- hexagonal ScMn3Ge2(0001) (P63/mmc): an ML model of the study of adsorption in HSE06+D4 (starting from r2SCAN's structures) adsorption energy of S by HSE06+D4 -2.99 eV
- hexagonal V4SiC2P(0001) (P-6m2): ML-RPBE adsorption energy of C by RPBE 1.54 eV
- Sr3Cr2WO9 (P63/mmc), (11-20) surface: an ML model of the study of adsorption in HSE06+D4 (starting from r2SCAN's structures) adsorption energy of CO by HSE06+D4 -1.02 eV
- trigonal MnNi2Sn2(0001) (P-3m1): ML-DFT-r2SCAN adsorption energy of O by r2SCAN 0.76 eV
- monoclinic SrNd2ZrO6(010) (P21/c): ML-RPBE adsorption energy of Cl by RPBE -0.45 eV
- tetragonal N3Zn2Pt(001) (P4/mmm): ML-RPBE adsorption energy of OH by RPBE 0.31 eV
- orthorhombic Mn2SnO4(001) (Imma): ML-BEEF-vdW, on RPBE's structures adsorption energy of O by BEEF-vdW 0.99 eV
- monoclinic Ba2Mg2Pd(100) (C2/c): an ML model of the study of adsorption in HSE06+D4 (starting from r2SCAN's structures) adsorption energy of OH by HSE06+D4 -2.30 eV
- GdCoO3 (Pnma), (011) surface: ML-RPBE adsorption energy of OH by RPBE 0.34 eV
- monoclinic TlGaSe2(110) (C2/m): an ML model of the study of adsorption in HSE06 (starting from r2SCAN+rVV10's structures) adsorption energy of H by HSE06 1.35 eV
- monoclinic Ba3Sr3Ca(111) (C2/m): ML-RPBE adsorption energy of H by RPBE -0.60 eV
- rhombohedral Ag8BiSe6(02-21) (R-3): ML-RPBE adsorption energy of H by RPBE -0.02 eV
- monoclinic HfTa3Zn12Sn4N5O22(100) (C2/m): an ML model of the study of adsorption in HSE06 (starting from r2SCAN's structures) adsorption energy of H by HSE06 -0.32 eV
- orthorhombic NbSi2(010) (Cmcm): ML-RPBE adsorption energy of O by RPBE -0.40 eV
- hexagonal Ir5Si3(10-11) (P63/mmc): ML-RPBE adsorption energy of Cl by RPBE -0.91 eV
- face-centered cubic Tb(111): an ML model of the study of adsorption in HSE06+D4 (starting from r2SCAN's structures) adsorption energy of H by HSE06+D4 -1.20 eV
- tetragonal SrWO4(001) (I41/a): an ML model of the study of adsorption in HSE06 (starting from r2SCAN's structures) adsorption energy of CO by HSE06 -0.26 eV
- orthorhombic HgZn2Al2(012) (Immm): ML-RPBE adsorption energy of O by RPBE -0.99 eV
- monoclinic In2Te3(010) (Cc): an ML model of the study of adsorption in HSE06 (starting from r2SCAN+rVV10's structures) adsorption energy of CO by HSE06 -0.18 eV
- orthorhombic Nb2NiS5(010) (Cmcm): ML-RPBE adsorption energy of N by RPBE 1.80 eV
- orthorhombic Lu3Ni2Ge3(011) (Cmcm): ML-RPBE adsorption energy of H by RPBE -0.51 eV
- monoclinic Ba4Sr3Ni8Bi9(311) (C2/m): ML-RPBE adsorption energy of S by RPBE -1.62 eV
- trigonal Ta3NbZn8(11-20) (P3m1): ML-RPBE adsorption energy of H by RPBE -0.76 eV
- orthorhombic AgZn3InS5(101) (C2221): ML-DFT-r2SCAN adsorption energy of H by r2SCAN 0.72 eV
- monoclinic Hf9V3Co8N4(20-1) (C2/m): ML-RPBE adsorption energy of H by RPBE -0.85 eV
- LaPd2Sn3 (Pbcm), (101) surface: ML-RPBE adsorption energy of O by RPBE -0.70 eV
- monoclinic YMg11Pd(20-1) (C2/m): an ML model of the study of adsorption in HSE06 (starting from r2SCAN's structures) adsorption energy of Cl by HSE06 -2.28 eV
- trigonal Hf3Nb6C8(11-22) (P-31m): an ML model of the study of adsorption in HSE06+D4 (starting from r2SCAN's structures) adsorption energy of O by HSE06+D4 -1.61 eV
- Mn2Sb3O5I3 (P-1), (10-2) surface: an ML model of the study of adsorption in HSE06 (starting from r2SCAN's structures) adsorption energy of F by HSE06 0.31 eV
- Pt2CuGe (Fmmm), (111) surface: ML-RPBE adsorption energy of O by RPBE 1.22 eV
- Mo5C6 (Cmmm), (010) surface: an ML model of the study of adsorption in HSE06 (starting from r2SCAN's structures) adsorption energy of H by HSE06 -0.36 eV
- tetragonal Mg4Si3As4P6(110) (I-42d): an ML model of the study of adsorption in HSE06+D4 (starting from r2SCAN's structures) adsorption energy of S by HSE06+D4 -0.98 eV